Calculated results with some random noise added

| Formula | Symmetry | System | Functional | Result |
|---|---|---|---|---|
| cubic Y2O3 | Ia-3 | complex of a germanium-on-yttrium substitution and a zirconium-on-yttrium substitution | approximate hybrid DFT (HSE06) | charge-state transition level (2+/0) under the CBM 2.49 eV |
| wurtzite GaN | P63mc | O on N's site next to a vacancy of Ga | approximate hybrid DFT (HSE06) | charge-state transition level (−/2−) under the CBM 1.16 eV |